Estimates, from a fitted model

compound | ML-estimated Debye temperature [kelvin]
barium chromium nickel phosphide BaCrNiP2: 356
Si2ClO: 326
zirconium nickel boride ZrNi2B: 428
LaGa2SbS: 251
tantalum praseodymium oxide TaPrO4: 404
SmSi2Os3: 349
KRh2Se2: 199
cobalt(III) bromide (CoBr3): 147
Mg0.6Zn2.4Bi2: 160
iron molybdenum nitride Fe6Mo6N: 443
nickel rhenium telluride Ni4Re2Te8: 165
Ba-Sr-Pb compound Ba0.15Sr0.85Pb3: 134
Dy-Co-Pd compound Dy4CoPd: 175
Cs-Rb compound Cs0.25Rb0.75: 50.4
Cr-Fe compound Cr0.74Fe0.26: 559
Cs2FeC5S6O: 202
CoCu3O12Ru4: 457
CuTe0.22Rh2Se3.78: 194
Y-Ga-Ir compound YGaIr (F-43m, No. 216): 227
Ni0.22V0.78: 466
strontium iron selenide SrFe2Se3: 205
LaAlS4 (P6/mmm): 302
Li3TaZn2O6: 465
TmGa5Co: 363
indium palladium carbide InPd3C: 246
W4Re2Al8: 396
Nb-Hf compound Nb0.84Hf0.16: 242
CuTe2Pt2: 197
zirconium scandium nitride ZrSc0.187N0.748: 487
Ba-Sn compound Ba2Sn: 144
chromium tin silicide Cr5SnSi2: 497
molybdenum rhenium silicide Mo2.07Re2.93Si3: 343